Estimates, from a fitted model

Columns: ML-estimated hardness [GPa]; ML-estimated modulus of compression [GPa]; ML-estimated thermal conductivity [W m⁻¹ K⁻¹]; ML-estimated highest phonon frequency [THz]
bismuth iron oxide BiFeO4: 7.6 166 9 21
potassium terbium sulfide K9TbS6: 0.69 24.9 1.4 7.7
YMn2Ga2: 4.4 80 6.6 7.5
LiBrO3: 2.6 30.4 1.4 25
V2Sr: 2.4 53 7.6 8.3
lanthanum holmium tantalum sulfide La1.44Ho1.56TaS7: 3.2 73 0.76 12
K6ZnSi3CO12: 3.1 45.3 1.3 38
ZrAlPd intermetallic: 7.8 143 13 9.8